A fitted model's guesses for possibly hypothetical materials:

Formula; Symmetry; System; Functional; Remark; Result
film of YN(100) on AlInP2(100) [zincblende (110)]; -; -; ML-r2SCAN+rVV10 with HSE06 band edges; -; VBM of YN relative to AlInP2 -0.22 eV
crystalline Hf3Rh on amorphous ZrO2; -; -; ML-DFT (r2SCAN); "a learned potential made the glass; this method failed a lab check"; eWF 3.58 eV
LaTe/Si(111) interface, with B segregation; -; -; ML-r2SCAN with HSE06 band edges; this method failed a lab check; n-type Schottky barrier 0.60 eV
GaSe(0001) (P63/mmc) on hexagonal MoTe2(0001), coincidence cell 2; -; -; ML-r2SCAN+rVV10; this method failed a lab check; ideal work of separation 0.25 J m-2
wurtzite-stannite Cu2ZnSnS4; -; Li(Zn) defect; ML-hybrid DFT (HSE06); further charges may be stable; (0/1−) acceptor level above the valence band 0.07 eV
Hf3Ga; Cmcm; -; ML-DFT (r2SCAN); -; electron-phonon resistivity at 300 K 66 μΩ·cm
CuZnGaS3 (copper zinc gallium sulfide); P21, #4; Ga vacancy diffusion, ion charge: 1, path: the easiest; ML-r2SCAN+rVV10 on a learned potential's paths; -; E_m 1.29 eV
a-Al0.51Ta0.35Mg0.14O1.78; -; -; ML-r2SCAN+rVV10; a learned potential made the glass; E-modulus 122 GPa
Th11Zr7N24 (thorium zirconium nitride); Amm2, #38; (100) facet; ML-DFT (r2SCAN); -; ionization energy 3.67 eV
Y2CuSb3 (yttrium copper antimonide); P-4m2, #115; -; ML-PBEsol with spin–orbit coupling; -; electron-phonon resistivity at 300 K 27.8 μΩ·cm
(210)-oriented intermetallic Zr2MoBe surface; P4/mmm, #123; -; ML-DFT (r2SCAN); -; work function φ 3.67 eV
YInSe3 (yttrium indium selenide); C2/m, #12; -; ML-r2SCAN+rVV10; -; ΔH_f -1.38 eV atom⁻¹